Surrogate-model predictions

Task: estimate the ML-r2SCAN+rVV10 result for monoclinic ScTaO$_{4}$(110) on a pyrochlore La$_{2}$Sn$_{2}$O$_{7}$(100) substrate.
Answer: work of separation W$_{sep}$ 1.36 J/m^2

Q: What does ML-r2SCAN+rVV10 give for trigonal BaMg$_{2}$Sb$_{2}$(0001) on a rhombohedral KPrTe$_{2}$(0001) substrate?
A: The work of separation W$_{sep}$ is 0.42 J/m^2.

Task: estimate the ML-r2SCAN+rVV10 result for fcc Cu(100) on an orthorhombic Sr$_{3}$P$_{4}$(010) substrate (remark: this method failed a lab check: work of separation).
Answer: work of separation W$_{sep}$ 1.34 J/m^2

Q: What does ML-r2SCAN+rVV10 give for cubic ThN(110) on a tetragonal Hf$_{2}$Si(211) substrate?
A: The work of separation W$_{sep}$ is 2.62 J/m^2.

Q: What does ML-r2SCAN+rVV10 give for rutile IrO$_{2}$(110) on a cubic YPt$_{3}$(100) substrate?
A: The work of separation W$_{sep}$ is 3.48 J/m^2.

Task: estimate the ML-r2SCAN+rVV10 result for hexagonal Hf$_{5}$Si$_{3}$(10$\bar{1}$0) on a Ruddlesden-Popper Ca$_{3}$Ti$_{2}$O$_{7}$(100) substrate (remark: this method failed a lab check: work of separation).
Answer: work of separation W$_{sep}$ 2.08 J/m^2

Q: What does ML-r2SCAN+rVV10 give for P63/mmc Hf2S(10-10) on Fm-3m ThN(111)?
A: The work of separation W$_{sep}$ is 2.29 J/m^2.

Q: What does ML-r2SCAN+rVV10 give for Im-3m Fe(110) on P6/mmm YB2(10-11)?
A: The work of separation W$_{sep}$ is 3.8 J/m^2.

Task: estimate the ML-r2SCAN+rVV10 result for hexagonal Co(10$\bar{1}$1) on a SiO$_{2}$(101) [I$\bar{4}$2d] substrate (remark: this method failed a lab check: work of separation).
Answer: work of separation W$_{sep}$ 2.09 J/m^2

Task: estimate the ML-r2SCAN+rVV10 result for tetragonal TiAl(110) on an orthorhombic BiInO$_{3}$(110) substrate (remark: this method failed a lab check: work of separation).
Answer: work of separation W$_{sep}$ 1.85 J/m^2

Q: What does ML-r2SCAN+rVV10 give for tetragonal Pt$_{3}$Ge(112) on a hexagonal TiB$_{2}$(0001) substrate?
A: The work of separation W$_{sep}$ is 5.69 J/m^2.

Q: What does ML-r2SCAN+rVV10 give for tetragonal AgLaOS(001) on a stannite Cu$_{2}$CdSnTe$_{4}$(001) substrate?
A: The work of separation W$_{sep}$ is 0.91 J/m^2.

Task: estimate the ML-r2SCAN+rVV10 result for Im-3m Ta(111) on Pnma Cr3C2(001).
Answer: work of separation W$_{sep}$ 4.74 J/m^2